Within ML-r2SCAN+rVV10, triclinic Mg2RbKCsCl7 (#1) is found to have an electron density-of-states effective mass of 0.43 mₑ.
CaZrS6 (P-1) was studied in ML-r2SCAN+rVV10, where its electron density-of-states effective mass equals 1.80 mₑ.
monoclinic Si9H11Br3O2 (#9) was studied in ML-r2SCAN+rVV10, where its electron density-of-states effective mass equals 3.8 mₑ.
Within ML-r2SCAN+U, rhombohedral Ni3SiO5 (#166) is found to have an electron density-of-states effective mass of 9.4 mₑ.
triclinic TiCs2As4O13 (#2) was studied in ML-r2SCAN, where its electron density-of-states effective mass equals 5.5 mₑ.
monoclinic C14H15ClO2 (#4) was studied in ML-r2SCAN+rVV10, where its electron density-of-states effective mass equals 6.8 mₑ.
orthorhombic TiZnRb2S4 (#70) was studied in ML-r2SCAN+rVV10, where its electron density-of-states effective mass equals 4.1 mₑ.
Ba2HfSe3S (Immm) was studied in ML-r2SCAN+rVV10, where its electron density-of-states effective mass equals 0.63 mₑ.
Within ML-r2SCAN+U, Zn2Fe(GaO3)2 (C2/m) is found to have an electron density-of-states effective mass of 0.27 mₑ.
Within ML-r2SCAN, orthorhombic Er2O2S (#18) is found to have an electron density-of-states effective mass of 1.08 mₑ.
Within ML-r2SCAN, trigonal NaSbCl2F4 (#156) is found to have an electron density-of-states effective mass of 0.78 mₑ.
Mn3FeGa8O16 (Cm) was studied in ML-r2SCAN+U, where its electron density-of-states effective mass equals 0.28 mₑ.
Within ML-r2SCAN, monoclinic TaAlO4 (#12) is found to have an electron density-of-states effective mass of 2.8 mₑ.
Within ML-r2SCAN, GeP2N4 (Cmm2) is found to have an electron density-of-states effective mass of 1.96 mₑ.
Within ML-r2SCAN, trigonal BiULiH (#156) is found to have an electron density-of-states effective mass of 1.48 mₑ.
Within ML-r2SCAN, orthorhombic NpCdO4 (#65) is found to have an electron density-of-states effective mass of 6.0 mₑ.